Estimates, from a fitted model

# ML-estimated bandgap [eV]; ML-estimated rigidity modulus [gigapascals]; ML-estimated bulk modulus [GPa]
HoFe0.22Cr0.78O3: 2.30, 95, 200
HO13P4Rb3Tl2: 4.85, 13.5, 27
Ag2GePbS4: 1.81, 13.8, 41
KLuMnS10W2: 1.70, 14.7, 27
FeSb2Se: 0.32, 40.7, 64
Cs2AgBiBr0.56I5.44 (Fm-3m, #225): 1.89, 8.0, 19
Cl4InK: 4.79, 5.8, 13
Cs2VCuSe4: 1.42, 8.9, 19
BaIn2Te4 (I-4, #82): 1.52, 13.4, 21
Cr8F2O11: 3.06, 101, 190
Al0.36In0.64AgTe2: 1.39, 15.3, 38
Tb2S0.15O2.85: 4.47, 64, 140
NaTa(PO4)2: 4.52, 32.7, 38
Gd2KO8TaTi: 3.68, 71, 130
Zn0.25Cd0.75Te: 1.63, 16.0, 43
Ag3NbS3.08Li0.92: 2.26, 13.4, 33
Na4Se6Si2Sn (C2, #5): 2.33, 11.2, 24
BaNiOS: 1.03, 28.7, 54
Ga0.9As1.1Se0.003: 1.25, 42.7, 70
Sb1.96Ni0.04S3: 1.63, 16.0, 27
Cs0.95K0.05F: 9.68, 9.9, 25
AlBa3ClO4: 5.14, 35.6, 71
BaO10Ti3Y2: 3.32, 79, 140
Hg0.05Zn0.95S: 3.22, 31.5, 76
Zn0.97Cd0.03Te: 2.24, 22.9, 50
AlSbTe4Zn: 1.04, 14.7, 25
Rb0.7K0.3MnO4: 1.95, 8.2, 19
Cu2NiGeSe4: 1.12, 24.5, 66
Cs4K0.5Li0.5S4HO0.5 (P21/c): 2.34, 6.5, 16
Zn0.02In0.98HgTe2: 0.64, 14.1, 31
Ag2S6Si2Zn: 3.13, 20.4, 48
Cs19Nb4Cd7H19S19C4: 2.43, 9.5, 18